Calculated results with some random noise added

compound; symmetry; case; functional; remark; result
2H-WSe2; -; Nb on the W sublattice directly beside a single N atom replacing Se; approximate HSE06; -; binding energy (positive if they attract) (N_Se(0) + Nb_W(-1) + h⁺ → N_Se–Nb_W(0)) -0.21 eV
bixbyite Y2O3; -; Zr on the Y site; approximate HSE06; -; transition level above valence band (0/-1) 5.31 eV
monoclinic Ga2O3; -; Ca on Ga's site next to Fe on Ga's site; approximate HSE06; -; binding energy (positive if they attract) (Fermi level at the conduction band's bottom) 0.1 eV
HfZrO4; Pc; C at a site normally held by O and the H interstitial on neighbouring sites, an ordered alloy; approximate HSE06; -; pair binding energy at total charge -3 -0.13 eV
baddeleyite-type HfO2; -; Ca_Hf substitution next to a Cu atom at an interstitial site; approximate HSE06; the host may rearrange around Ca_Hf(0); association energy for Ca_Hf(0) + Cu_i(+2) → Ca_Hf–Cu_i(+2) -0.19 eV
B4 ZnO; -; Sn_Zn substitution; approximate HSE06; -; thermodynamic +2/+1 level above the valence band 2.45 eV
rutile TiO2; -; F in place of one O atom paired with a F atom occupying an O site; approximate HSE06; sensitive to the host's soft mode; fixed-charge binding energy for F_O(0) + F_O(0) → F_O–F_O(0) 0.23 eV
4H-SiC; P63mc; Mg on Si's site next to N on C's site; approximate HSE06; -; binding energy evaluated at the valence band's top 0.6 eV
α-Al2O3; R-3c; C on Al's site next to Mg on Al's site; approximate HSE06; "C_Al–Mg_Al(-6) can rearrange into a lower defect; C_Al–Mg_Al(-6) has rearranged away from the named sites; the host may rearrange around C_Al–Mg_Al(-6); some electrons of C_Al–Mg_Al(-6) may be the host's own; C_Al–Mg_Al(-6) may not be converged; the host may rearrange around C_Al(-3)"; binding energy (Fermi level at the conduction band's bottom) -0.65 eV
hafnon, HfSiO4; -; complex of a vacant O site and a V_Si vacancy; approximate HSE06; "the host may rearrange around v_O–v_Si(-4); v_O–v_Si(-4) may not be converged; v_O–v_Si can rearrange into a lower defect"; location of ε(-3/-4) above the valence band edge 7.03 eV
crystalline InGaZnO4, with Ga and Zn ordered in rows; -; Al_Ga-Zn_Ga pair; approximate HSE06; -; binding energy at E_F = the valence band's top 0.09 eV
monoclinic ZrO2; -; complex of a Ge_Zr substitution and substitutional Ti on the Zr sublattice; approximate HSE06; -; ε(+1/0) − E_V 0.53 eV
cubic diamond (C); -; substitutional S on the C sublattice next to substitutional Sn on the C sublattice; approximate HSE06; "S_C–Sn_C(0) has rearranged away from the named sites; the host may rearrange around S_C–Sn_C(0); S_C–Sn_C(0) may not be converged"; binding energy of the neutral pair 0.5 eV
diamond cubic Si; -; Ge on Si's site next to S on Si's site; approximate HSE06; -; binding energy (positive if they attract) (Fermi level at the valence band's top) 0.13 eV
bulk hexagonal BN; -; nearest-neighbour pair of one H atom in an interstitial position and a single Mg atom replacing B; approximate HSE06; -; binding energy (positive if they attract) (Mg_B(-1) + H_i(+1) → Mg_B–H_i(0)) 3.7 eV